orthorhombic Y3AsSe2 [#71] by ML-r2SCAN meta-GGA (remark: without LO-TO splitting) -> highest phonon wavenumber at q = 0 (without LO–TO splitting) 214 cm-1
monoclinic DyThZn3Hg3 [#15] by ML-r2SCAN meta-GGA (remark: without LO-TO splitting) -> highest phonon wavenumber at q = 0 (without LO–TO splitting) 183 cm-1
alpha-ThP2O7 by ML-HSE06 hybrid DFT (remark: without LO-TO splitting) -> highest phonon wavenumber at q = 0 (without LO–TO splitting) 1265 cm-1
cubic BaCu4Ge12 [#204] by ML-r2SCAN meta-GGA (remark: without LO-TO splitting) -> highest phonon wavenumber at q = 0 (without LO–TO splitting) 235 cm-1
Zr2O3(OH)2 [P21/c] by ML-r2SCAN meta-GGA (remark: without LO-TO splitting) -> highest phonon wavenumber at q = 0 (without LO–TO splitting) 3613 cm-1
Sb4As2O9 [Cc] by ML-r²SCAN+U (remark: without LO-TO splitting) -> highest phonon wavenumber at q = 0 (without LO–TO splitting) 828 cm-1
orthorhombic Na3VO3Se [#65] by ML-r2SCAN meta-GGA (remark: without LO-TO splitting) -> highest phonon wavenumber at q = 0 (without LO–TO splitting) 913 cm-1
tetragonal ordered Ba0.2Sr0.8Te [#139] by ML-r²SCAN+rVV10 (remark: without LO-TO splitting) -> highest phonon wavenumber at q = 0 (without LO–TO splitting) 150 cm-1
monoclinic RbTlBeBr4 [#11] by ML-r²SCAN+rVV10 (remark: without LO-TO splitting) -> highest phonon wavenumber at q = 0 (without LO–TO splitting) 474 cm-1
trigonal KGeIO6 [#149] by ML-r2SCAN meta-GGA (remark: without LO-TO splitting) -> highest phonon wavenumber at q = 0 (without LO–TO splitting) 720 cm-1
Sr2ScTaO6 [P-1] by ML-r2SCAN meta-GGA (remark: without LO-TO splitting) -> highest phonon wavenumber at q = 0 (without LO–TO splitting) 847 cm-1
La2AgRu [Pnma] by ML-r2SCAN meta-GGA (remark: without LO-TO splitting) -> highest phonon wavenumber at q = 0 (without LO–TO splitting) 167 cm-1
hexagonal BaSrAl4Ge4 [#193] by ML-r2SCAN meta-GGA (remark: without LO-TO splitting) -> highest phonon wavenumber at q = 0 (without LO–TO splitting) 346 cm-1
orthorhombic Pt2CsTe4 [#40] by ML-r²SCAN+rVV10 (remark: without LO-TO splitting) -> highest phonon wavenumber at q = 0 (without LO–TO splitting) 181 cm-1
monoclinic BaLiAs3Pd5Pt [#8] by ML-r2SCAN meta-GGA (remark: without LO-TO splitting) -> highest phonon wavenumber at q = 0 (without LO–TO splitting) 294 cm-1
monoclinic Li3FeP4O12 [#4] by ML-r²SCAN+U (remark: without LO-TO splitting) -> highest phonon wavenumber at q = 0 (without LO–TO splitting) 1284 cm-1